Calculated results with some random noise added

1. quartz-type GeO2, nearest-neighbor pair of substitutional N on the O sublattice and Al at a Ge site: approximate HSE06 binding energy of the +1 complex 1.95 eV
2. monoclinic ZrO2 (space group P21/c), complex of substitutional lanthanum on the zirconium sublattice and a tantalum atom occupying a zirconium site: approximate HSE06 depth of the 0/-1 level below the CBM 0.74 eV
3. Hf0.5Zr0.5O2 in hafnia's polar orthorhombic form, with Hf and Zr in alternate (001) planes, Ga on Hf's site next to N on O's site: approximate HSE06 (remark: Ga_Hf–N_O(-4) can rearrange into a lower defect; some electrons of Ga_Hf–N_O(-4) may be the host's own; the host may rearrange around Ga_Hf–N_O(-4); some electrons of Ga_Hf(-3) may be the host's own; the host may rearrange around Ga_Hf(-3)) energy gain upon Ga_Hf(-3) + N_O(-1) → Ga_Hf–N_O(-4) -0.47 eV
4. zinc-blende CdTe (space group F-43m), Na on Cd's site next to Na on Cd's site: approximate HSE06 (remark: a lower state of Na_Cd–Na_Cd(0) may be missing) complex binding energy, Na_Cd(-1) + Na_Cd(-1) + 2 h⁺ → Na_Cd–Na_Cd(0) 1.09 eV
5. cubic diamond (C), complex of substitutional O on the C sublattice and O in place of one C atom: approximate HSE06 ε(+1/0) above the valence band maximum 2.45 eV
6. monoclinic HfO2, one Li atom in an interstitial position next to the C-on-O substitution: approximate HSE06 binding energy of the pair in charge state 0 0.73 eV
7. wurtzite GaN, interstitial Zr carrying total charge +2: approximate r2SCAN migration barrier (within the (0 0 1) plane) 1.85 eV
8. β-Ga2O3, C substituting for O immediately neighbouring substitutional Si on the Ga site: approximate HSE06 transition level above valence band (+1/0) 3.2 eV
9. β-Si3N4, vacancy left by a missing Si atom in the first coordination shell of the Ti_Si substitutional defect: approximate HSE06 (remark: the host may rearrange around Ti_Si–v_Si(-1); the host may rearrange around Ti_Si–v_Si(-2); Ti_Si–v_Si can rearrange into a lower defect) -1/-2 thermodynamic level (from VBM) 1.4 eV
10. BeO (space group P63mc), migration of interstitial tantalum, wurtzite, charge +5: approximate r2SCAN (remark: r2SCAN's barrier changed by +0.32 eV from the smaller supercell to the larger, so it may not be converged in the cell's size; In r2SCAN another form that isn't compact lies up to 0.2 eV below the one that the barrier counts from) kinetic barrier to long-range diffusion (within the (0 0 1) plane) 2.13 eV
11. hexagonal La2O3, substitutional fluorine on the oxygen sublattice next to nitrogen on the oxygen site: approximate HSE06 (remark: a level of F_O(0) may be missing) binding energy (positive if they attract) (between neutral defects) 3.14 eV
12. bixbyite In2O3, Mo_In substitution paired with Sn on the In site: approximate HSE06 Fermi-level-dependent binding energy at mid-gap -1.18 eV